Neural-network predictions for possibly hypothetical materials (not calculations)

When AgLuSeS (Cc) is calculated with ML-DD-r2SCANH with spin-orbit coupling, the estimated energy band gap is 2.42 eV. When Ba$_{2}$YVS$_{6}$ (R3) is calculated with ML-HSE06, the estimated energy band gap is 0.90 eV. We ran ML-HSE06+D3 on SbGa$_{3}$Se$_{6}$ (P2$_{1}$/m) and found that its estimated energy band gap is 1.50 eV. When ScVIr2Sb2 (Pmn21) is calculated with ML-GW (G₀W₀@r2SCAN), the estimated energy band gap is 0.76 eV. We ran ML-HSE06 on Fe$_{13}$H$_{12}$Br$_{4}$O$_{4}$ (R$\bar{3}$) and found that its estimated energy band gap is 2.21 eV. We ran ML-DD-r2SCANH with spin-orbit coupling on Ca9Cu2Zn4O14 (C2/m) and found that its estimated energy band gap is 4.56 eV. When YPSe$_{3}$ (P2$_{1}$/m) is calculated with ML-G0W0 with spin-orbit coupling, the estimated energy band gap is 1.70 eV. When ordered GaSe$_{0.5}$S$_{0.5}$ (Pna2$_{1}$) is calculated with ML-HSEsol, the estimated energy band gap is 2.38 eV.